Estimates only: a machine-learned model predicted what each named method would give, and no value below is a calculation or measurement. Some random noise has been added.

The predicted segregation energy for an interstitial Li atom at the boundary between SiGe(110) and a film of YGa6 (remark: an idealized interface), using ML-r2SCAN, is -0.6 eV.
When the Nb3Sn/Si(001) heterointerface hosting Zn on a host lattice site (remark: an idealized interface) is treated with ML-r2SCAN, the energy of segregation (dopant at the optimal interface site minus dopant in the semiconductor) is -2.5 eV.
Applied to one Al atom in place of a host Si atom at an interface site in the WB/Si(001) stack (remark: an idealized interface), ML-r2SCAN gives the segregation energy (final minus initial energy as the dopant leaves the semiconductor interior for the best interface site) as -1.5 eV.
[ML-r2SCAN] The segregation energy (minimum dopant energy over interface sites minus its energy within the semiconductor) for a single Al interstitial at the buried interface of Pd-covered Si(110) (remark: an idealized interface) is -3.4 eV.
In ML-r2SCAN, the interface segregation energy (lowest-energy interface site minus semiconductor bulk site) associated with C on the Si sublattice placed at the TiCr2 (relaxed from COD 1525361)-on-Si(111) interface (remark: an idealized interface) is -0.3 eV.
At the ML-r2SCAN level, the dopant segregation energy (best interface site relative to the semiconductor interior, negative if the interface is preferred) for a substitutional Te atom at the buried interface of Mg2La-covered Si(111) (remark: an idealized interface) is about -2.0 eV.
The segregation energy (dopant energy at the best interface site minus that inside the semiconductor) for Sn on a host lattice site at the interface that Si(001) forms with NbAu2 (remark: an idealized interface), according to ML-r2SCAN, is 0.0 eV.
With exchange and correlation described by ML-r2SCAN, the segregation energy (best interface site versus semiconductor bulk, negative values favour pile-up) for substitutional Zn at the interface of Si(110) with an overlayer of BaGe6 (remark: an idealized interface) is -0.80 eV.
ML-r2SCAN | the Mg_Si substitutional defect at the interface of V3Ge on Si(110) (remark: an idealized interface) | solute segregation energy (energy with the dopant at its preferred interface site less that with it in the semiconductor) | -2.8 eV
For a substitutional C atom at the boundary between Si(001) and a film of Gd (remark: an idealized interface), the energy of segregation (dopant at the optimal interface site minus dopant in the semiconductor) expected from ML-r2SCAN is -0.6 eV.
